Machine-learning estimates, not calculations

La on the Si site next to antisite Si on the N sublattice in beta-Si$_3$N$_4$ (P6$_3$/m) was studied in ML-predicted HSE06 (remark: shallow levels aren't counted), where its transition level (4+/3+) above E$_v$ equals 0.95 eV.
A N interstitial next to a N interstitial in baddeleyite (ZrO$_2$) was studied in estimated HSE06 (remark: shallow levels aren't counted), where its transition level (0/2-) above E$_v$ equals 3.31 eV.
Within surrogate HSE06, Al on the Zr site next to Na on the Zr site in ZrSiO$_4$ (I4$_1$/amd) is found to have a binding energy of the complex ((Al$_{\mathrm{Zr}}$–Na$_{\mathrm{Zr}}$)$^{-}$ from Al$_{\mathrm{Zr}}^{0}$ + Na$_{\mathrm{Zr}}^{-}$, energy released on pairing) of 1.06 eV.
Within ML-HSE06, Nb on the Hf site next to a F interstitial in m-HfO$_2$ (remark: shallow levels aren't counted) is found to have a double acceptor level (-/2-) above E$_v$ of 4.68 eV.
Within estimated HSE06, Cl on N's site next to O on N's site in wurtzite GaN (P63mc) is found to have a binding energy of the complex (neutral defects, energy released on pairing) of 0.27 eV.
Within ML-estimated HSE06, Hf on the Ge site next to Te on the O site in alpha-quartz GeO$_2$ (remark: shallow levels aren't counted) is found to have a double donor level (2+/+) above E$_v$ of 1.63 eV.
Within estimated r2SCAN, Br hopping between interstitial positions in zinc-blende BN (triply positive) is found to have a migration barrier of 3.52 eV.
Sb hopping between interstitial positions in rhombohedral YOF (triply positive) was studied in ML-predicted r2SCAN, where its migration barrier equals 1.94 eV.
Within estimated r2SCAN, Fe hopping between interstitial positions in anatase TiO$_2$ (doubly positive) is found to have a migration barrier of 0.83 eV.
B on Si's site next to Ba on Si's site in 4H-SiC (P63mc) was studied in ML-HSE06, where its binding energy of the complex ((B$_{\mathrm{Si}}$–Ba$_{\mathrm{Si}}$)$^{2-}$ from B$_{\mathrm{Si}}^{-}$ + Ba$_{\mathrm{Si}}^{-}$, energy released on pairing) equals 0.67 eV.
Within estimated HSE06, N on the As site next to Zr on the Ga site in zinc-blende GaAs (F$\bar{4}$3m) is found to have a binding energy of the complex ((N$_{\mathrm{As}}$–Zr$_{\mathrm{Ga}}$)$^{-}$ from N$_{\mathrm{As}}^{0}$ + Zr$_{\mathrm{Ga}}^{+}$ + 2 e⁻, energy released on pairing) of 0.57 eV.
Within surrogate HSE06, Ti on the In site next to a P self-interstitial in zinc-blende InP is found to have a binding energy of the complex ((Ti$_{\mathrm{In}}$–P$_{\mathrm{i}}$)$^{+}$ from Ti$_{\mathrm{In}}^{+}$ + P$_{\mathrm{i}}^{0}$, energy released on pairing) of 0.78 eV.
Ti on the In site next to an O-site vacancy in InGaZnO$_4$ (P2/m) (ordered alloy phase) was studied in surrogate HSE06 (remark: shallow levels aren't counted), where its transition level (3+/+) above E$_v$ equals 2.44 eV.
Within ML-estimated HSE06, Ru hopping between interstitial positions in rhombohedral LiTaO$_3$ (singly positive) is found to have a migration barrier of 1.99 eV.
Within ML-HSE06, Ca on the Al site next to Si on the N site in wurtzite AlN (remark: shallow levels aren't counted) is found to have a double donor level (2+/+) above E$_v$ of 1.96 eV.
In migration by the vacancy mechanism in Au (Fm-3m) (fcc, on Au's site, paired with a vacancy of Au) was studied in ML-estimated r2SCAN, where its migration barrier equals 0.79 eV.
In on the Al site next to Mn on the Al site in corundum (Al$_2$O$_3$) was studied in ML-predicted HSE06 (remark: shallow levels aren't counted), where its double donor level (2+/+) above E$_v$ equals 0.78 eV.
Within ML-estimated HSE06, Si on the F site next to a Cr interstitial in fluorite CaF$_2$ (remark: shallow levels aren't counted) is found to have a transition level (5+/4+) above E$_v$ of 3.29 eV.
Within estimated HSE06, Y on Zr's site next to Zn on Zr's site in HfZrO4 (Pc) (an ordered alloy) (remark: shallow levels aren't counted) is found to have a transition level (-/3-) below E$_c$ of 4.08 eV.
Within ML-HSE06, B on the Sn site next to a Sn-site vacancy in rutile SnO$_2$ is found to have a binding energy of the complex ((B$_{\mathrm{Sn}}$–V$_{\mathrm{Sn}}$)$^{-}$ from B$_{\mathrm{Sn}}^{-}$ + V$_{\mathrm{Sn}}^{0}$, energy released on pairing) of 1.04 eV.
Within ML-estimated HSE06, a F interstitial next to a N interstitial in quartz (SiO$_2$) (P3$_2$21) (remark: shallow levels aren't counted) is found to have an acceptor level (0/-) above E$_v$ of 4.68 eV.
Within surrogate r2SCAN, He migration by the interstitial mechanism in Ag (Fm-3m) (fcc) is found to have a migration barrier of 0.11 eV.
Fe hopping between interstitial positions in diamond-cubic C (net charge 0) was studied in ML-r2SCAN, where its migration barrier equals 1.27 eV.
The Au–vacancy pair in α-Ge was studied in ML-HSE06, where its binding energy of the complex (neutral defects, energy released on pairing) equals 0.66 eV.
Interstitial Co next to interstitial vanadium (V, which isn't a vacancy) in diamond cubic Si (Fd-3m) was studied in ML-HSE06, where its binding energy of the complex ((Co$_{\mathrm{i}}$–vanadium$_{\mathrm{i}}$)$^{0}$ from Co$_{\mathrm{i}}^{0}$ + vanadium$_{\mathrm{i}}^{0}$, energy released on pairing) equals 0.93 eV.
Within surrogate HSE06, Mg on the La site next to Zn on the La site in A-type La$_2$O$_3$ is found to have a binding energy of the complex ((Mg$_{\mathrm{La}}$–Zn$_{\mathrm{La}}$)$^{4-}$ from Mg$_{\mathrm{La}}^{-}$ + Zn$_{\mathrm{La}}^{3-}$, energy released on pairing) of 0.01 eV.
Diffusion of the N$_{\mathrm{Te}}$-V$_{\mathrm{Te}}$ complex in zinc-blende CdTe (singly positive) was studied in surrogate r2SCAN, where its migration barrier equals 1.45 eV.
P on the O site next to a Ga-site vacancy in β-Ga$_2$O$_3$ (C2/m) was studied in ML-estimated HSE06, where its binding energy of the complex (neutral defects, energy released on pairing) equals 5.71 eV.
Vanadium hopping between interstitial positions in zinc-blende ZnS (doubly positive) was studied in ML-predicted r2SCAN, where its migration barrier equals 1.26 eV.
Within ML-predicted HSE06, F on O's site next to Nb on La's site in rhombohedral LaAlO3 (R-3c) is found to have a binding energy of the complex ((F$_{\mathrm{O}}$–Nb$_{\mathrm{La}}$)$^{+}$ from F$_{\mathrm{O}}^{+}$ + Nb$_{\mathrm{La}}^{0}$, energy released on pairing) of 0.15 eV.
Diffusion of the S$_{\mathrm{Se}}$-V$_{\mathrm{Se}}$ complex in zinc-blende ZnSe (net charge 0) was studied in estimated r2SCAN, where its migration barrier equals 2.2 eV.
Be on Ga's site next to Sc on Ga's site in CuAu-I ordered InGaAs2 (P-4m2) (an ordered alloy) was studied in ML-HSE06, where its binding energy of the complex ((Be$_{\mathrm{Ga}}$–Sc$_{\mathrm{Ga}}$)$^{-}$ from Be$_{\mathrm{Ga}}^{-}$ + Sc$_{\mathrm{Ga}}^{0}$, energy released on pairing) equals 0.03 eV.